| formula | space group | method | result |
|---|---|---|---|
| Ca1 O6 Pt2 Sr1 | I4₁/a, no. 88 | ML-HSE06 hybrid DFT | reflectance below the gap 0.157 |
| Pd1 Pt3 | P6₃/mmc, no. 194 | ML-r2SCAN meta-GGA | net moment 0.287 μB per atom |
| orthorhombic Ta₃N₅(001) with an orthorhombic CaTiO₃(100) overlayer | - | ML-r2SCAN+rVV10 with HSE06 band edges | conduction offset (film less substrate) -0.44 eV |
| Hf2 In1 S4 | P2/m, no. 10 | ML-r2SCAN+rVV10 | absorption of a small sphere in water (700 to 1350 nm) 10.2 μm²/μm³ |